Neural-network predictions for possibly hypothetical materials

ML-r2SCAN+rVV10 with HSE06 band edges gives Fm-3m CaS(100) on R-3m GeSb2Te4(0001) a valence band offset ΔE$_v$ (positive if lower in GeSb$_2$Te$_4$) of -0.88 eV.
ML-r2SCAN+rVV10 with HSE06 band edges gives Fm-3m SrF2(110) on P42/mnm SnO2(110) a valence band offset ΔE$_v$ (positive if lower in SnO$_2$) of -1.97 eV.
ML-r2SCAN+rVV10 with HSE06 band edges gives Fm-3m LiCl(100) on Pm-3m Mg3NF3(100), fit 2 a valence band offset ΔE$_v$ (positive if lower in Mg$_3$NF$_3$) of -1.39 eV.
ML-r2SCAN+rVV10 with HSE06 band edges predicts that the InNbO$_4$ (110) [P2/c]/GaP (110) [F$\bar{4}$3m] interface, coincidence cell 3 has a valence band offset ΔE$_v$ (positive if lower in GaP) of -2.88 eV.